Surrogate-model predictions

Calculations on B2 YAg(110) grown on fcc Cu(110) with ML-r2SCAN+rVV10 yield an ideal work of separation of 3.16 J/m^2.

Calculations on Cmc21 Sr2Nb2O7(010) on P-62m CaP(10-10) with ML-r2SCAN+rVV10 yield an ideal work of separation of 1.14 J/m^2.